Estimated by a model fitted to DFT

Calculations on hexagonal Tb(0001) on a hexagonal AlN(10-10) substrate with surrogate r2SCAN+rVV10 (remark: this method failed a lab check: work of separation) yield a work of separation of 2.53 J/m². Calculations on R3m InSe(0001) on R-3m NiBr2(0001) with surrogate r2SCAN+rVV10 yield a work of separation of 0.2 J/m². Calculations on tetragonal MoO2(101) on an orthorhombic Ni3B(010) substrate with surrogate r2SCAN+rVV10 yield a work of separation of 2.84 J/m². With surrogate r2SCAN+rVV10, we obtain for cubic Ta(100) on a tetragonal NbTe4(100) substrate a work of separation of 2.8 J/m². With surrogate r2SCAN+rVV10, we obtain for Pb(111) on TiO2(101) (anatase structure) (remark: this method failed a lab check: a work of adhesion's change between two substrates) a work of separation of 0.43 J/m². Calculations on Cmcm Nb2B3(010) on P3121 Se(10-10) with surrogate r2SCAN+rVV10 (remark: this method failed a lab check: work of separation) yield a work of separation of 3.42 J/m². Calculations on TaN(10-10) (P-6m2) on a cubic K2Te(111) substrate with surrogate r2SCAN+rVV10 (remark: this method failed a lab check: work of separation) yield a work of separation of 0.39 J/m². Calculations on orthorhombic Ta5B6(010) on a cubic NiAl(110) substrate with surrogate r2SCAN+rVV10 yield a work of separation of 4.73 J/m².